Within ML-r²SCAN, Au in the Ti matrix (T = 400 K) is found to have an intergranular segregation free energy of -0.36 eV.

A H interstitial in PtSiSb [Pbca, #61] was studied in ML-DD-RSH-CAM (remark: further charges may be stable), where its (+1/0) level relative to the valence band maximum equals 0.23 eV.

Within ML-r2SCAN+rVV10, In–Si–Mg–O glass (26.9 at.% In, 8.6 at.% Si, 3.5 at.% Mg and 61 at.% O) (remark: a learned potential made the glass) is found to have an E_form of -2.16 eV per atom.

Within ML-r²SCAN, Zr5Sc20Sn18Bi6Mo15 [R-3m, #166] is found to have a predicted band gap of 0.00 eV.

Within ML-HSE06 with spin–orbit coupling, Ge/Si0.84375Ge0.15625 on Si(110) (remark: this method failed a lab check) is found to have a valence-band edge of Ge above that of Si0.84375Ge0.15625 of 0.92 eV.

Be4SiN4 [P1, #1] was studied in ML-r²SCAN, where its predicted band gap equals 4.47 eV.

Within ML-r²SCAN, a neutral O-site vacancy in C12H16FeN2O8 [P-1, #2] (O-rich) is found to have a formation enthalpy of 3.26 eV.

an InSb0.0625As0.9375/Al0.875Ga0.125As0.3125Sb0.6875 heterostructure, coherently strained to (110)-oriented In0.49Ga0.51As was studied in ML-HSE06 with spin–orbit coupling (remark: this method failed a lab check), where its valence-band edge of InAs0.9375Sb0.0625 above that of Al0.875Ga0.125As0.3125Sb0.6875 equals 0.03 eV.

A (310)-oriented surface of TiBi2O5 (titanium bismuth oxide) [C2/c, #15] was studied in ML-r2SCAN+rVV10, where its surface energy γ equals 0.66 J m-2.

Within ML-r²SCAN, Rb2TiF5 (rubidium titanium fluoride) [P21/c, #14] is found to have a predicted band gap of 1.10 eV.

BiGaAl2O6 [C2/c] was studied in ML-r²SCAN, where its hole effective mass m_p* equals 2.91 mₑ.

Within ML-r²SCAN, Zn3Ni6In intermetallic [P21/m, #11] is found to have a G of 60 GPa.

Within ML-r²SCAN, Li2Mn8Nb2Zn7In [C2/m, #12] is found to have a formation energy of -0.06 eV per atom.

A (10-10)-oriented surface of Zr2CoSb2 (zirconium cobalt antimonide) [P63mc, #186] was studied in ML-r²SCAN, where its work function Φ equals 4.19 eV.

Within ML-r2SCAN+rVV10, Cu2Hg3S4 [P21/c] (remark: without LO-TO splitting) is found to have a maximum zone-center phonon frequency (no LO-TO splitting) of 362 cm-1.

Within ML-r²SCAN, a (110)-oriented surface of CaRhSn3 intermetallic [I4mm, #107] is found to have a work function Φ of 3.96 eV.